Estimates, from a fitted model

For each compound: ML-estimated Debye temperature Θ_D [K]; ML-estimated compression modulus [GPa]
Ca₃Au₄ is 172 60
YbSiPt₃ is 216 173
Ge₃NiSr is 321 77
Mo₀.₅Re₀.₅ is 378 302
La₅MnPb₃ is 161 51
Cl2Tc is 180 22.8
Cs₂DyK₃Te₄ is 122 15.0
Tl₀.₁₅C₀.₈₅O₂ is 225 16.8
Au₂PdH₄ is 191 69
NaGa₂Rh is 286 89
SrCdAsCl is 242 43.0
HoB₂Os₂ is 323 222
Nb₃Br₇.₉Cl₀.₁ is 181 25.2
Sc₂PtSe₄ is 238 64
LaGe2Se2 is 254 62
TlHfPd₂ is 197 139